Rough figures, taken from calculations and perturbed at random.

Turning to Se_As or Se_P at the In0.5Ga0.5P/GaAs(001) interface (1.56×10¹⁴ per cm²), the approximate HSE06 hybrid DFT segregation energy E_seg from the GaAs interior amounts to about -0.13 eV.
Method: approximate HSE06 hybrid DFT; property: segregation energy E_seg from the In0.5Al0.5P interior; structure: Be_Al, Be_Ga or Be_In at the In0.5Al0.5P/In0.5Ga0.5P(001) interface (1.55×10¹⁴ per cm²); value: about -0.2 eV.
If you need the segregation energy E_seg from the Al0.25Ga0.75As interior for the Al0.25Ga0.75As/GaAs(001) heterojunction with an interfacial Sb_As defect (1.56×10¹⁴ per cm²), approximate HSE06 hybrid DFT gives -0.1 eV.
The segregation energy relative to bulk silicon obtained with approximate r2SCAN meta-GGA for Bi replacing Ge or Si at the interface between Si0.5Ge0.5 and the Si(111) substrate (0.65×10¹⁴ per cm²) (remark: the alloy is an ordered stand-in) is about 0.0 eV.
For S replacing Ge or Si at the interface between Ge and the Si(110) substrate (1.59×10¹⁴ per cm²), approximate HSE06 hybrid DFT gives the segregation energy relative to bulk germanium as -0.01 eV.
Density functional theory with approximate r2SCAN meta-GGA puts the segregation energy E_seg from the Si0.25Ge0.75 interior for interstitial bromine at the interface of germanium grown on (001)-oriented Si0.25Ge0.75 (0.79×10¹⁴ per cm²) (remark: the alloy is an ordered stand-in) at 0.02 eV.
Method: approximate r2SCAN meta-GGA; property: segregation energy E_seg from the Al0.25Ga0.75N interior; structure: the Al0.25Ga0.75N/GaN(0001) heterojunction with an interfacial Bi_N defect (0.95×10¹⁴ per cm²); value: about -0.52 eV.
If approximate HSE06 hybrid DFT is used for Mg replacing Ge or Si at the interface between Si0.5Ge0.5 and the Si(001) substrate (1.69×10¹⁴ per cm²) (remark: the alloy is an ordered stand-in), the resulting segregation energy relative to bulk silicon is -0.5 eV.
Entry for the AlN/GaN(0001) heterojunction with an interfacial As_N defect (2.85×10¹⁴ per cm²): approximate HSE06 hybrid DFT segregation energy E_seg from the AlN interior = about -1.4 eV.
The predicted segregation energy relative to bulk silicon for N replacing Ge or Si at the interface between Ge and the Si(001) substrate (1.69×10¹⁴ per cm²) (remark: another sort of site lies lower), using approximate r2SCAN meta-GGA, is about -0.1 eV.
